Neural-network predictions for real and hypothetical materials:

With ML-r2SCAN meta-GGA, we obtain for TlGa3(BO3)4 (R-3) an electron band mass of 0.64 m_e.
Calculations on Ca2MnO3 (#164) with ML-r²SCAN+U yield an electron band mass of 0.65 m_e.
Calculations on LiTlHfTe3 (#63) with ML-r²SCAN+rVV10 yield an electron band mass of 0.46 m_e.
Calculations on Na5TlHF7 (#4) with ML-r2SCAN meta-GGA yield an electron band mass of 1.52 m_e.
With ML-r²SCAN+rVV10, we obtain for ordered Rb0.5K0.5GaI4 (#148) an electron band mass of 0.93 m_e.
With ML-r2SCAN meta-GGA, we obtain for K4PbO3 (#61) an electron band mass of 1.54 m_e.
Calculations on InAlSnO5 (#12) with ML-r²SCAN+rVV10 yield an electron band mass of 0.31 m_e.
With ML-r²SCAN+U+rVV10, we obtain for NiIBr (#186) an electron band mass of 3.7 m_e.